Source of all values: a machine-learned model estimating the named method's output, not calculations or measurements. Some random noise has been added.

Note that the ML-predicted r2SCAN+rVV10 relaxed separation work for the CuAu(101)/4H-structured SiC(11-20) interface with nitrogen impurities at 1.0e15 cm⁻² (remark: this method failed its lab check) is 1.6 J/m².
Going by ML-predicted DFT (r2SCAN), the relaxed work of adhesion for an interface holding 1.25 ML of manganese between Mg(0001) and NbC(001) (remark: not checked against measurements) should be 2.9 J/m².
Note that the ML-predicted DFT (r2SCAN) work of separation for Al(111) deposited over 0.65 ML of hydrogen on TaB(101) (remark: not checked against measurements) is about 1.16 J/m².
For Y(0001) deposited over an amount of oxygen equivalent to 0.67 ML on Ta2C(01-11) (remark: not checked against measurements), the ML-predicted DFT (r2SCAN) work of separation is 1.7 J/m².
The ML-predicted DFT (r2SCAN) value of the work of separation after relaxation for CuAu(101) on Ru-ended RuSi(111) with 3.9e14 atoms/cm² of carbon trapped beneath the film (remark: not checked against measurements) is about 1.8 J/m².
Density functional theory with ML-predicted DFT (r2SCAN) puts the work of separation (relaxed separated slabs minus the joined interface, per unit area, with the impurity on its preferred side) for the W(110)/PtSi(111) interface with 9.0e14 hydrogen atoms per square centimetre (remark: not checked against measurements) at about 1.9 J/m².
[ML-predicted DFT (r2SCAN)] The impurity-modified work of separation for polar orthorhombic hafnia-structured HfO2(210) coated with Pd(111), with 1/3 ML of fluorine at the boundary (remark: not checked against measurements) is about 1.0 J/m².
For the Tl(0001)/TaN-ended ε-TaN-structured TaN(11-21) interface with a sheet density of 1.3e15 hydrogen atoms per cm² (remark: this method has passed no lab check, and failed one on pairs that react), the relaxed work of separation (cost per unit area of detaching the film, with the impurity on the more favourable face) expected from ML-predicted r2SCAN+rVV10 is 0.9 J/m².
For the relaxed separation work for a film of W(110) on β-gallia-structured Ga2O3(100) with zirconium impurities at 8.5e14 cm⁻² at the interface (remark: not checked against measurements), the ML-predicted DFT (r2SCAN) value is 2.22 J/m².
Property: work of separation (relaxed, with the impurity staying on whichever surface gives the lower energy); system: the Re(0001)/VB(111) stack with sulfur at a dose of 4.8e14 cm^-2 between the layers (remark: not checked against measurements); ML-predicted DFT (r2SCAN) value: 2.03 J/m².
Note on a film of Cd(0001) on polar orthorhombic hafnia-structured HfO2(110) with hydrogen at a coverage of 0.95 ML at the interface (remark: not checked against measurements): relaxed interfacial work of separation with ML-predicted DFT (r2SCAN) is about 0.02 J/m².
